Task: estimate the ML-r2SCAN+rVV10 result for the Mo(110)–LiGaO₂(010) interface (remark: this method failed a lab check).
Answer: ideal work of separation 2.11 J/m^2

Q: What does ML-r2SCAN+rVV10 give for the Li(110)–Ta-terminated Ta₂N(0001) interface (remark: this method failed a lab check)?
A: The ideal work of separation is 2.40 J/m^2.

Q: What does ML-r2SCAN+rVV10 give for CuZn(110) on C(0001) (graphite structure) (remark: this method failed a lab check)?
A: The ideal work of separation is 0.38 J/m^2.

Q: What does ML-r2SCAN+rVV10 give for the Cr(110)–Ti-terminated TiB₂(0001) interface (remark: this method failed a lab check)?
A: The ideal work of separation is 4.75 J/m^2.

Q: What does ML-r2SCAN+rVV10 give for Re(0001) on Sn-ended SrSnO3(010) (orthorhombic perovskite structure) (remark: this method failed a lab check)?
A: The ideal work of separation is 2.39 J/m^2.

Q: What does ML-r2SCAN+rVV10 give for the Ga(010)–Pt₂Si(101) interface (remark: this method failed a lab check)?
A: The ideal work of separation is 2.45 J/m^2.

Q: What does ML-r2SCAN+rVV10 give for the Co(0001)–HfSi(111) interface (remark: this method failed a lab check)?
A: The ideal work of separation is 3.73 J/m^2.

Task: estimate the ML-r2SCAN+rVV10 result for the In(101)–V-terminated V₂AlC(0001) interface (remark: this method failed a lab check).
Answer: ideal work of separation 3.14 J/m^2